1L-SnS in contact with Pd(110) / ML-r2SCAN+rVV10 / unrelaxed work of separation: 3.01 J/m²